ML-r²SCAN with HSE06 band edges gives a phosphorus interstitial defect (P_i) in CoAl3O6 in #206 (in the growth limit that most favours this defect) (remark: further charges may be stable) a defect formation enthalpy with the Fermi energy at midgap of 7.46 eV.